crystal  symmetry  system  functional  remark  result
In4Ga4GeSiTe8  P-4  temperature: 300  ML-r²SCAN+rVV10  -  mean lattice thermal conductivity with one isotope of each element at 300 K by the Boltzmann equation in r2SCAN 3.7 W/(m K)
I4/mmm Y2BiO2(103)/P42/nmc HfO2(100) contact  -  -  ML-r²SCAN+rVV10 with HSE06 band edges  this method failed a lab check  electron barrier 2.01 eV
Ti8VGe2  C2/m  (100) surface  ML-RPBE  -  adsorption energy of C by RPBE 0.11 eV
Bi(0001) on rutile-structured RuO2(101)  -  -  ML-r²SCAN+rVV10  this method failed a lab check  work of separation 0.76 J/m²
NdCuMnTe3  Cmcm  v_Mn migration, ion charge: 2, path: the easiest  ML-r²SCAN+rVV10 on a learned potential's paths  -  migration barrier 1.02 eV
Zr3OsS6Br7Cl6  P21  -  ML-DFT-HSE06  -  estimated band gap 2.17 eV
Cs9K6Zn10Cd5Br45  P21  -  ML-r²SCAN+rVV10  -  estimated band gap 3.26 eV
BeSnAsP  I212121  Be–P exchange defect, charge: 0  ML-DFT-r2SCAN  -  energy to exchange two nearby atoms 2.34 eV
NaGe2N5  Pmn21  -  ML-r²SCAN+U  -  shear modulus 39.8 GPa
Fm-3m Al(111)/Cmc21 Mg2PN3(100) contact  -  -  ML-r²SCAN+rVV10 with HSE06 band edges  this method failed a lab check  electron barrier 2.50 eV
Sr2BiInTe5  Cmc21  -  ML-r²SCAN+rVV10  -  bulk modulus 33.5 GPa
CsPt2Se3  R-3m  -  ML-r²SCAN+rVV10  -  hole mass 1.61 m_e
I4/m Ba2CaWO6(112) on a P-4m2 AlInAs2(100) [zincblende (110)] substrate  -  -  ML-r²SCAN+rVV10 with HSE06 band edges  -  valence offset (film less substrate) -3.25 eV
monolayer PbI2 on Ti2CCl2  -  -  ML-r²SCAN+rVV10 with HSE06 band edges  this method failed a lab check  electron barrier 0.56 eV
Rb4As2S6  P21/c  -  ML-r²SCAN+rVV10  -  estimated band gap 2.44 eV
Er6FeBr10  P-1  at 300 K  ML-r²SCAN+rVV10  -  isotopically pure lattice thermal conductivity 0.85 W/(m K)
InxAl1−xP (x = 0.0625)/AlAs1−xPx (x = 0.5), pseudomorphic on GaAs0.1875P0.8125(001)  -  -  ML-HSE06+SOC  this method failed a lab check  electron barrier from the first layer into the second 0.04 eV
ZrSn3O8  P21  -  ML-DFT-HSE06  -  estimated band gap 3.75 eV
La4AmN5 (110) surface  I4  -  ML-RPBE  -  adsorption energy of OH by RPBE -0.80 eV
TiCr2Co9  R3m  -  ML-DFT-r2SCAN  -  bulk modulus 168 GPa
YCd2 (012) surface  Pmmm  -  ML-DFT-r2SCAN  -  work function 3.59 eV
ML antimonene supported on IrO2(110)  -  -  ML-r²SCAN+rVV10 with HSE06 band edges  this method failed a lab check  electron barrier 0.81 eV
ScRh4Ga3  R-3m  -  ML-DFT-r2SCAN  -  bulk modulus 195 GPa
Al (aluminum)  Fm-3m  Sb as a dilute alloying solute  ML-DFT-r2SCAN  -  heat of solution from its element 1.37 eV